Task: estimate the ML-HSE06 hybrid DFT result for a C_Se center in AgCuCdSiSe₄ (space group I4̄) (remark: further charges may be stable).
Answer: transition level above valence band (0/-1) 0.56 eV

Q: What does ML-DD-RSH-CAM give for a Mg_Al center in Al₂(ZrN₂)₃ (space group R3̄c) (remark: further charges may be stable)?
A: The transition level above valence band (0/-1) is 0.15 eV.

Q: What does ML-r²SCAN with HSE06 band edges give for a N_H center in C₂₀H₁₁N₃ (space group P1̄) (remark: further charges may be stable)?
A: The transition level above valence band (0/-1) is 2.26 eV.

Task: estimate the ML-HSE06 hybrid DFT result for N on S's site in AgGaS2 (space group I-42d) (remark: further charges may be stable).
Answer: transition level above valence band (0/-1) 0.59 eV

Q: What does ML-r²SCAN with HSE06 band edges give for Se on H's site in Er(OH)Se (space group Pnnm) (remark: further charges may be stable; 4f levels left out)?
A: The transition level above valence band (0/-1) is 1.20 eV.

Q: What does ML-DD-RSH-CAM give for a Zn_Sn center in hafnium tin oxide Hf₃SnO₈ (space group P2) (remark: further charges may be stable)?
A: The transition level above valence band (0/-1) is 2.08 eV.

Task: estimate the ML-HSE06 hybrid DFT result for a C_O center in Y₂Hf₂O₅Se₂ (space group I4/mmm) (remark: further charges may be stable).
Answer: transition level above valence band (0/-1) 0.71 eV

Q: What does ML-r²SCAN with HSE06 band edges give for a Siᵢ center in barium calcium silicide BaCaSi (space group Pnma) (remark: further charges may be stable)?
A: The transition level above valence band (0/-1) is 0.59 eV.

Task: estimate the ML-HSE06 hybrid DFT result for a N_O center in LaYO₃ (lanthanum yttriate) (space group Pnma) (remark: further charges may be stable).
Answer: transition level above valence band (0/-1) 2.26 eV

Q: What does ML-r²SCAN with HSE06 band edges give for an Ag_Cd center in silver cadmium indium sulfide Ag₂CdIn₂S₅ (space group Cm) (remark: further charges may be stable)?
A: The transition level above valence band (0/-1) is 0.17 eV.

Q: What does ML-r²SCAN+rVV10 with HSE06 band edges give for a C_Sb center in ordered Ga₀.₅Al₀.₅Sb (space group I4̄2d) (remark: further charges may be stable)?
A: The transition level above valence band (0/-1) is 0.01 eV.

Q: What does ML-HSE06 hybrid DFT give for a Sr_Rb center in Rb₂WO₄ (dirubidium tungstate) (space group C2/m) (remark: further charges may be stable)?
A: The transition level above valence band (0/-1) is 6.18 eV.

Q: What does ML-HSE06 hybrid DFT give for Br on O's site in BaW2TeO9 (space group P21) (remark: further charges may be stable)?
A: The transition level above valence band (0/-1) is 4.08 eV.

Task: estimate the ML-r²SCAN with HSE06 band edges result for a Co_Ta center in strontium tantalum oxide Sr₄Ta₂O₉ (space group P6₃/m) (remark: further charges may be stable).
Answer: transition level above valence band (0/-1) 1.88 eV

Q: What does ML-DD-RSH-CAM give for Li on Be's site in BeSnAs2 (space group I-42d) (remark: further charges may be stable)?
A: The transition level above valence band (0/-1) is 0.02 eV.

Task: estimate the ML-HSE06 hybrid DFT result for a Vac_O center in Sc₂Si₃O₉ (space group P6₃/m) (remark: further charges may be stable).
Answer: transition level above valence band (0/-1) 6.31 eV

Task: estimate the ML-r²SCAN+rVV10 with HSE06 band edges result for N on Se's site in Ba2Bi2Se6 (space group P21/c) (remark: further charges may be stable).
Answer: transition level above valence band (0/-1) 0.27 eV

Task: estimate the ML-DD-RSH-CAM result for La on Al's site in La4Al2Te9 (space group R3) (remark: further charges may be stable).
Answer: transition level above valence band (0/-1) 1.89 eV

Task: estimate the ML-r²SCAN with HSE06 band edges result for a Li_Zn center in MgZnGe₂P₄ (space group I4̄) (remark: further charges may be stable).
Answer: transition level above valence band (0/-1) 0.04 eV

Q: What does ML-HSE06 hybrid DFT give for a Mg_H center in C₁₂H₁₀O₄S₂ (space group P1̄) (remark: further charges may be stable)?
A: The transition level above valence band (0/-1) is 2.54 eV.

Task: estimate the ML-r²SCAN+rVV10 with HSE06 band edges result for an O_S center in ordered GeSe₀.₈₇₅S₀.₁₂₅ (space group P1̄) (remark: further charges may be stable).
Answer: transition level above valence band (0/-1) 1.23 eV

Q: What does ML-HSE06 hybrid DFT give for a Fe_Sb center in NaSbS₂ (sodium metathioantimonite) (space group C2/c) (remark: further charges may be stable)?
A: The transition level above valence band (0/-1) is 0.33 eV.

Q: What does ML-DD-RSH-CAM give for a Ni_Si center in BaCa₂MgSi₂O₈ (space group P3̄) (remark: further charges may be stable)?
A: The transition level above valence band (0/-1) is 2.99 eV.

Task: estimate the ML-HSE06 hybrid DFT result for Ni on Cu's site in Cu2Al2Se3S (space group C2) (remark: further charges may be stable).
Answer: transition level above valence band (0/-1) 2.21 eV